{"compound": "Ag2InTe2S", "space_group": "Cc", "method": "ML-r2SCAN+rVV10", "bulk modulus [GPa]": 49}
{"compound": "BaLaNiO6Ta", "space_group": "No. 46", "method": "ML-r2SCAN+U", "hole mass [m_e]": 2.2}
{"compound": "Pm-3m CsCl(110) on Ia-3 Mg3P2(100)", "method": "ML-r2SCAN+rVV10 with HSE06 band edges", "valence offset (film less substrate) [eV]": -3.3}
{"compound": "Pt12Ti3V", "space_group": "No. 123", "method": "ML-DFT (r2SCAN)", "bulk modulus [GPa]": 256}
{"compound": "CuMnSi2", "space_group": "No. 59", "method": "ML-DFT (r2SCAN)", "predicted band gap [eV]": 0.0}
{"compound": "amorphous Ti0.9Dy0.1O1.95 on top of 4H-SiC", "method": "ML-r2SCAN with hybrid band edges", "remark": "a learned potential made the glass; this method failed a lab check; 4f levels left out", "electron barrier [eV]": -0.4}
{"compound": "Li3NbS2Se2", "space_group": "No. 35", "system": "Nb antisite on the Li site", "method": "ML-r2SCAN+rVV10 with HSE06 band edges", "remark": "further charges may be stable", "transition level above valence band (+1/0) [eV]": 1.7}
{"compound": "Mg4NbO8Rh (0 1 0) surface", "space_group": "No. 65", "system": "from the bulk band edges", "method": "ML-DFT (r2SCAN)", "ionization energy [eV]": 5.1}